Estimates, from a fitted model

For each compound: ML-estimated band gap [eV]; ML-estimated Debye characteristic temperature [K]; ML-estimated average volume per atom [Å³]
Gd<sub>3</sub>Fe<sub>3</sub>Ge<sub>2</sub>Pb<sub>2</sub>O<sub>15</sub> = 2.4 355 13.2
Ba<sub>3</sub>SnBi<sub>2</sub>Se<sub>8</sub> = 0.9 187 31
Sc<sub>3</sub>ClS<sub>4</sub> = 2.5 365 21
ZrSiS<sub>4</sub> = 2.8 319 22
Cs<sub>5</sub>Bi(PTe<sub>3</sub>)<sub>4</sub> = 1.0 112 40
YbY<sub>2</sub>Ag<sub>7</sub>Se<sub>8</sub> = 1.1 183 23
Na2SnGeBr6 = 2.8 133 32
La<sub>2</sub>Ti<sub>0.6</sub>Hf<sub>1.4</sub>O<sub>7</sub> = 3.8 447 13.6
PGe<sub>2</sub> = 0.68 329 21
Mg<sub>0.85</sub>Be<sub>0.15</sub>As<sub>2</sub> = 1.4 285 24
GaAs<sub>0.99</sub>N<sub>0.01</sub> = 1.3 343 22
ZnInAlO4 = 4.0 532 11.2
K3Sc2GaH2O7 = 5.1 436 13.5
NaTlF<sub>4</sub> = 5.2 260 13.1
BaCo2SnO4 = 1.7 306 15.3
In<sub>1.93</sub>Sn<sub>0.07</sub>O<sub>3</sub> = 3.6 418 12.8
AlLa<sub>4</sub>InS<sub>9</sub> = 2.8 280 24
LaCu0.4Ag0.6TeSe = 1.3 206 26
Cs<sub>5</sub>AsV<sub>4</sub>Se<sub>12</sub> = 1.0 134 32
Zn0.39Mn0.61Co2Se4 = 0.39 282 18.2
PO2F = 8.1 273 14.1
SrMo<sub>2</sub>P<sub>2</sub>O<sub>12</sub> = 3.0 432 13.0
Fe<sub>0.4</sub>Mn<sub>3.6</sub>Ta<sub>2</sub>O<sub>9</sub> = 2.9 421 11.6
Tl2YGaSe4 = 1.6 169 27
NaAs3F10 = 5.9 224 15.5
RhP4 = 0.43 531 16.0
CsPbBr<sub>1.86</sub>Cl<sub>1.14</sub> = 2.5 130 37
Zn0.95S0.92Ga0.08P0.05 = 3.0 344 19.8
Hg<sub>3</sub>AsCl<sub>3</sub> = 2.7 123 27
GaSbO3 = 3.5 313 14.7
CsGaBr3 = 3.5 117 36
K<sub>2</sub>MnCl<sub>4</sub> (potassium tetrachloromanganate(II)) = 5.0 237 28